Surrogate-model predictions

Within estimated r2SCAN+rVV10, rhombohedral Bi4Se3 (0001) grown on orthorhombic RuSb2 (110) (remark: this method failed a lab check: work of separation) is found to have a work of interfacial separation of 0.44 J/m².

Within estimated r2SCAN+rVV10, rutile-type RuO2 (110) grown on α-V3S (110) is found to have a work of interfacial separation of 4.17 J/m².

Within estimated r2SCAN+rVV10, Pm-3m YbHg(110) on P4132 Nb3Al2C(110) is found to have a work of interfacial separation of 2.38 J/m².

cubic CoSi (111) grown on cubic YIr2 (111) was studied in estimated r2SCAN+rVV10, where its work of interfacial separation equals 3.63 J/m².